Surrogate-model predictions

cubic Sc2O3 (space group Ia-3), Hf on Sc's site next to interstitial H by estimated HSE06 (remark: shallow levels aren't counted) → transition level above valence band (0/-1) 5.51 eV
diamond cubic Si (space group Fd-3m, No. 227), defect pair of a substitutional Bi impurity and the Na interstitial by ML-predicted HSE06 (remark: shallow levels aren't counted) → transition level above valence band (+2/+1) 0.78 eV